Approximate values from a learned model (not calculations):

ML-HSE gives Sr24Zr7SiO40 (space group I-4m2, #119) an enthalpy of formation of -3.05 eV/atom. ML-r²SCAN+rVV10 gives non-crystalline Nb40W30H30 (2.284 g/cc) (remark: a learned potential made the glass) a ΔE_form of 0.19 eV/atom. ML-r²SCAN+rVV10 predicts that Sc4TeS5 (space group C2/m) (at 300 K) has a phonon thermal conductivity of the isotopically pure crystal of 4.7 W/mK. ML-r²SCAN predicts that Mg2ZrPd9 (space group P4/mmm, #123) has an enthalpy of formation of -0.60 eV/atom. ML-r²SCAN+rVV10 gives non-crystalline 52.6TeO2·30.4PbO·11.7Al2O3·5.3Bi2O3 (remark: a learned potential made the glass) a density ρ of 6.22 g/cm³. ML-HSE gives Zn5MnTe6 (space group P31, #144) an ε_∞ of 7.16. ML-r²SCAN+rVV10 with HSE06 band edges gives Sr(111) bonded to Ta3N5(011) an E_c − E_F at the interface of -0.04 eV. ML-HSE gives Si substituting for Al in AgCdAlTe3 (space group Cm, #8) (remark: further charges may be stable) a trap level E_t − E_v (1+/0) of 0.86 eV. ML-r²SCAN gives a Fe3Hf/amorphous HfSiO4 gate stack (remark: a learned potential made the glass; this method failed a lab check) an effective work function (EWF) of 4.09 eV. ML-HSE gives Cl substituting for O in BaMg3(CO3)4 (space group R32, #155) (remark: further charges may be stable) an acceptor ionization energy (0/1−) of 4.28 eV. ML-r²SCAN predicts that La6Nb3Si2N3 (space group P4/m, #83) has a rigidity modulus of 44.3 GPa. ML-r²SCAN gives non-crystalline Si0.45Mg0.42Y0.13O0.65N0.577 (remark: a learned potential made the glass) a low-frequency dielectric constant of 10.9.